Formula	Space group	System	Method	Remark	Result
TaPt3 on InAlAs2(110)	-	-	ML-r²SCAN with HSE06 band edges	this method failed a lab check	n-SBH 0.54 eV
rhombohedral CrFeNiS4	R3m	-	ML-r²SCAN+rVV10	without LO-TO splitting	highest-frequency Γ mode without LO–TO splitting 386 cm⁻¹
cubic AlAuLi2	F-43m	-	ML-r²SCAN	-	ρ(300 K) 7.0 uOhm cm
triclinic Ag7Br8Cl3CsCu3	P-1	-	ML-HSE06	-	estimated Eg 2.08 eV
orthorhombic Au4Ca2Sb3	Fmmm	-	ML-r²SCAN	-	estimated Eg 0.00 eV
AlSb0.5As0.5/aluminum antimonide heterojunction, strained to InP (001)	-	-	ML-HSE06+SOC	this method failed a lab check	valence band offset Ev(AlAs0.5Sb0.5) − Ev(AlSb) -0.51 eV
orthorhombic AlDyO3	Pnma	-	ML-r²SCAN+rVV10	-	static dielectric constant ε0 15.8
zinc in silver at 650 K	-	-	ML-r²SCAN	-	GB segregation free energy -0.14 eV
amorphous zirconium bismuth hafnium oxide (Zr0.45Bi0.43Hf0.12O1.785)	-	-	ML-r²SCAN with HSE06's shift	a learned potential made the glass; this method failed a lab check	estimated band gap energy by the Tauc method 3.67 eV
Li2Ni3Si3O10	Pbam	-	ML-r²SCAN, quasi-harmonic to first order	-	mean linear thermal expansion coefficient at room temperature from r2SCAN 9.6 ppm/K
1L-MoS2 in contact with cadmium(0001)	-	-	ML-r²SCAN+rVV10	-	unrelaxed W_sep 0.49 J m⁻²
monoclinic Cu2IrNi(100) slab	C2/m	-	ML-RPBE	-	RPBE ΔE_ads(*S) -1.57 eV
Ca2Pt2Se6	R-3	at 300 K	ML-r²SCAN+rVV10	-	isotopically pure κph 4.6 W/m·K
1L-GeSe in contact with yttrium(0001)	-	-	ML-r²SCAN+rVV10	-	unrelaxed W_sep 4.29 J m⁻²
RbTbP4O12	P21/c	neutral O vacancy, O-rich	ML-r²SCAN	-	E_form 4.08 eV
Ti2AlC/zinc selenide (001) interface	-	-	ML-r²SCAN	-	interface energy per unit area -0.71 J m⁻²
Sc3RuC4/In2AsP(110) interface	-	-	ML-r²SCAN	-	interface energy per unit area -0.24 J m⁻²
orthorhombic Al5BeCo8(110) slab	Cmmm	-	ML-r²SCAN	-	E_surf 2.58 J m⁻²
orthorhombic LaMg2N4Nb	Pmn21	La-site Ca	ML-HSE06	further charges may be stable	E(-1/0) - E_VBM 0.34 eV
zinc metatitanate (0001) grown on potassium hexachloroplatinate (100)	-	-	ML-r²SCAN+rVV10	this method failed a lab check	work of separation per unit area 0.47 J m⁻²
V2Co3Pt4	C2/m	-	ML-r²SCAN	-	Drude plasma frequency 3.36 eV
ytterbium/AlGaN2(10-10) interface	-	-	ML-r²SCAN	-	interface energy per unit area -0.40 J m⁻²
cubic Pd3Pt4Ta2	Fm-3	-	ML-r²SCAN	-	estimated Eg 0.00 eV
germanium/Ga0.4375Al0.5625As heterojunction, strained to GaAs (001)	-	-	ML-HSE06+SOC	this method failed a lab check	valence band offset Ev(Ge) − Ev(Al0.5625Ga0.4375As) 0.94 eV